monolayer arsenene on Ca2N by ML-r2SCAN+rVV10 with HSE06 band edges (remark: this method failed a lab check) → electron barrier 0.56 eV
Sb (0001)–monolayer GeS interface by ML-r2SCAN+rVV10 with HSE06 band edges (remark: this method failed a lab check) → electron barrier 1.16 eV
Td-WTe2–monolayer MoSe2 interface by ML-r2SCAN+rVV10 with HSE06 band edges (remark: this method failed a lab check) → electron barrier 0.84 eV
Zn (10-10)–monolayer BiOCl interface by ML-r2SCAN+rVV10 with HSE06 band edges (remark: this method failed a lab check) → electron barrier -0.22 eV
Ca2N–monolayer GeS interface by ML-r2SCAN+rVV10 with HSE06 band edges (remark: this method failed a lab check) → electron barrier 0.94 eV
RuO2 (110)–monolayer WSe2 interface by ML-r2SCAN+rVV10 with HSE06 band edges (remark: this method failed a lab check) → electron barrier 1.63 eV
Zr (10-10)–monolayer MoSSe (Se side down) interface by ML-r2SCAN+rVV10 with HSE06 band edges (remark: this method failed a lab check) → electron barrier 0.82 eV
monolayer MoS2 on Ta(110) by ML-r2SCAN+rVV10 with HSE06 band edges (remark: this method failed a lab check) → electron barrier 0.88 eV
TiC (100)–monolayer α-In2Se3 (tetrahedral In down) interface by ML-r2SCAN+rVV10 with HSE06 band edges (remark: this method failed a lab check) → electron barrier 0.55 eV
monolayer α-In2Se3 (octahedral In down) on Nb(110) by ML-r2SCAN+rVV10 with HSE06 band edges (remark: this method failed a lab check) → electron barrier 0.37 eV
TiN (100)–monolayer PdS2 interface by ML-r2SCAN+rVV10 with HSE06 band edges (remark: this method failed a lab check) → electron barrier 0.55 eV
monolayer arsenene on Ta(110) by ML-r2SCAN+rVV10 with HSE06 band edges (remark: this method failed a lab check) → electron barrier 0.96 eV
Tl (0001)–monolayer BiOBr interface by ML-r2SCAN+rVV10 with HSE06 band edges (remark: this method failed a lab check) → electron barrier -0.52 eV
Os (10-10)–monolayer arsenene interface by ML-r2SCAN+rVV10 with HSE06 band edges (remark: this method failed a lab check) → electron barrier 0.99 eV
Cu (100)–monolayer MoSe2 interface by ML-r2SCAN+rVV10 with HSE06 band edges (remark: this method failed a lab check) → electron barrier 0.67 eV
Nb (100)–monolayer MoSi2N4 interface by ML-r2SCAN+rVV10 with HSE06 band edges (remark: this method failed a lab check) → electron barrier -0.04 eV
monolayer InSe on ZrC(100) by ML-r2SCAN+rVV10 with HSE06 band edges (remark: this method failed a lab check) → electron barrier 0.10 eV
monolayer BiOCl on IrO2(110) by ML-r2SCAN+rVV10 with HSE06 band edges (remark: this method failed a lab check) → electron barrier 0.33 eV
monolayer WSi2N4 on Ag(110) by ML-r2SCAN+rVV10 with HSE06 band edges (remark: this method failed a lab check) → electron barrier 0.50 eV
Ni (111)–monolayer WS2 interface by ML-r2SCAN+rVV10 with HSE06 band edges (remark: this method failed a lab check) → electron barrier 0.82 eV
Td-WTe2–monolayer h-BN interface by ML-r2SCAN+rVV10 with HSE06 band edges (remark: this method failed a lab check) → electron barrier 3.49 eV
monolayer HfS2 on As(01-12) by ML-r2SCAN+rVV10 with HSE06 band edges (remark: this method failed a lab check) → electron barrier 0.25 eV
Tl (0001)–monolayer SnS2 interface by ML-r2SCAN+rVV10 with HSE06 band edges (remark: this method failed a lab check) → electron barrier 0.15 eV
Td-WTe2–monolayer WSSe (Se side down) interface by ML-r2SCAN+rVV10 with HSE06 band edges (remark: this method failed a lab check) → electron barrier 1.26 eV